Surrogate-model predictions for materials that may not exist (not first-principles results)

Crystal & Space group & Theory & Remark & Estimated band gap with spin-orbit coupling [eV] \\
\hline
Ge$_4$HF$_2$NO$_2$ & P2$_1$/c, no. 14 & ML-HSE & - & 3.67 \\
Li$_4$Ca$_3$Te$_9$Mo$_2$Rh$_3$ & F$\bar{4}$3m, no. 216 & ML-r2SCANh & - & 0.77 \\
NaCuRhF6 & P42nm & ML-HSE & - & 2.97 \\
SrMgCuSn$_2$ & I$\bar{4}$m2, no. 119 & ML-r²SCAN & - & 0.00 \\
Sr24HfOsW6Al32 & P1 & ML-r2SCANh & - & 0.34 \\
AuTl3Np2O6 & C2/m & ML-r2SCAN+rVV10 & - & 0.56 \\
Ba$_3$Bi$_2$ & P$\bar{3}$m1, no. 164 & ML-HSE & - & 0.24 \\
BaAgTe2 & P4/nmm & ML-HSE & - & 0.00 \\
Er$_6$PtBr$_{10}$ & P$\bar{1}$, no. 2 & ML-HSE & 4f levels left out & 1.08 \\
GeO & P6$_3$mc, no. 186 & ML-HSE & - & 2.57 \\
YSb$_3$S$_6$ & P2$_1$/m, no. 11 & ML-HSE & - & 1.46 \\
AlMoS$_3$ & R$\bar{3}$, no. 148 & ML-HSE & - & 1.49 \\
Cu$_{12}$Sb$_3$PS$_{16}$ & Amm2, no. 38 & ML-r²SCAN & - & 0.04 \\
V$_6$TiSn & Pm$\bar{3}$, no. 200 & ML-r²SCAN & - & 0.00 \\
RaIn$_2$Se$_4$ & I422, no. 97 & ML-HSE & - & 2.65 \\
C9H5BrTa2OS & P-1 & ML-HSE & - & 2.35 \\
Ni$_2$TiMoRe$_2$O$_{14}$ & P$\bar{3}$1c, no. 163 & ML-r2SCAN+U+rVV10 & - & 2.82 \\
Ba$_4$As$_2$S & I$\bar{4}$2d, no. 122 & ML-r2SCANh & - & 1.86 \\
Sr$_2$CoNiGa$_6$ & R$\bar{3}$m, no. 166 & ML-r²SCAN & - & 0.00 \\
Sc$_4$O$_4$C$_3$ & Amm2, no. 38 & ML-HSE & - & 1.79 \\
Al$_9$GaNi$_3$Pd$_2$ & P3m1, no. 156 & ML-r²SCAN & - & 0.00 \\
Sc$_4$Pd$_2$MgAl & R$\bar{3}$m, no. 166 & ML-r²SCAN & - & 0.00 \\
Fr2ZnS2 & Ibam & ML-r2SCAN+rVV10 & - & 2.69 \\
RbLiAl$_2$Te$_4$ & P3$_1$, no. 144 & ML-HSE & - & 2.60 \\